All values below are estimates from a machine-learned model of what the named method would give, not calculations or measurements. Some random noise has been added.

For a layer of Ag(111) on a substrate of fluorite-structured CoSi2(111) with 9.4e14 Mg atoms per square centimetre sandwiched between them (remark: not checked against measurements), we find the estimated r²SCAN relaxed separation energy per unit area to be about 1.8 J m⁻².
For the film-substrate work of separation (including relaxation, with the impurity remaining on the surface where it is more stable) for Mo(110) on X1 oxyorthosilicate-structured La2SiO5(-101) with Cl at 9.0 atoms per nm² between them (remark: this method failed a lab check: a work of adhesion's change between two substrates), the estimated r2SCAN+rVV10 value is 0.64 J m⁻².
For a system consisting of rock salt-structured ZrN(110) covered first with 0.83 ML of F and then with Mo(110) (remark: not checked against measurements), the estimated r²SCAN interfacial work of separation (both surfaces relaxed, impurity retained by the one that binds it more strongly) is about 0.3 J m⁻².
The short answer is that the estimated r2SCAN+rVV10 relaxed separation work (lower of the values for leaving the impurity on the film or on the substrate) for an overlayer of Pt(111) on rhenium trioxide-structured ReO3(110) with 10.1 atoms/nm² of N at the buried interface (remark: this method has passed no lab check, and failed one on pairs that react) is about 0.4 J m⁻².
According to estimated r2SCAN+rVV10, the work of adhesion (energy per area to part the interface into relaxed surfaces, leaving the impurity where the energy is lower) for the Co(0001)/Al-terminated γ-LiAlO2-structured LiAlO2(101) interface after the addition of N at an areal density of 10.8 nm^-2 (remark: this method failed a lab check: a work of adhesion's change between two substrates) equals 1.07 J m⁻².
The estimated r2SCAN+rVV10 number for the relaxed adhesion energy (work per area to split the interface, minimized over which surface keeps the impurity) of the Ru(0001)/B-type pentoxide-structured Nb2O5(111) junction incorporating B impurities at 1.2e15 cm⁻² (remark: this method failed a lab check: a work of adhesion's change between two substrates) is 1.4 J m⁻².
Result for BaO-terminated cubic perovskite-structured BaTiO3(001) coated with Fe(110), with F at 0.13 monolayer coverage at the boundary (remark: not checked against measurements), estimated r²SCAN level, relaxed work of separation (cost per unit area of detaching the film, with the impurity on the more favourable face): about 0.2 J m⁻².
With the estimated r²SCAN functional, the work of separation (relaxed separated slabs minus the joined interface, per unit area, with the impurity on its preferred side) for B-terminated rhenium diboride-structured ReB2(0001) coated with Cu(111), with 13.8 S atoms per square nanometre at the boundary (remark: not checked against measurements) works out to 0.5 J m⁻².
With estimated r²SCAN, the work of separation (relaxed separated slabs minus the joined interface, per unit area, with the impurity on its preferred side) for a layer of In(101) on a substrate of TaN(10-10) (tungsten carbide type) with 10.7 H atoms per square nanometre sandwiched between them (remark: not checked against measurements) is 0.1 J m⁻².
System: the In(101)/Hf-terminated orthorhombic perovskite-structured SrHfO3(101) interface with Ti at an areal density of 8.3 nm^-2 (remark: not checked against measurements); functional: estimated r²SCAN; relaxed work of separation (impurity left on the energetically preferred surface): about 1.33 J m⁻².
Estimated r²SCAN relaxed film-substrate work of separation for Co(0001) deposited over F at an areal density of 11.0 nm^-2 on ZrO2(101) (tetragonal zirconia type) (remark: not checked against measurements): about 1.5 J m⁻².
The value we adopt for the estimated r2SCAN+rVV10 work of separation of the Sc(0001)/spinel-structured MgAl2O4(001) interface with H at a dose of 1.2e15 cm^-2 (remark: this method failed a lab check: a work of adhesion's change between two substrates) is 1.3 J m⁻².
If estimated r2SCAN+rVV10 is used for the In(101)/paratellurite-structured TeO2(101) interface with an amount of H equivalent to 1.33 ML (remark: this method failed a lab check: a work of adhesion's change between two substrates), the resulting relaxed interfacial work of separation is 0.1 J m⁻².
Estimated r²SCAN | an interface holding 6.0e14 atoms/cm² of S between Ir(111) and GeO2(0001) (quartz type) (remark: not checked against measurements) | relaxed work of separation (impurity left on the energetically preferred surface) | 0.07 J m⁻²
Based on estimated r²SCAN, the impurity-modified work of separation for the Pd(111)-on-Zr-terminated aluminium diboride-structured ZrB2(0001) interface carrying 9.9 atoms of B per square nanometre (remark: not checked against measurements) is estimated at about 4.4 J m⁻².
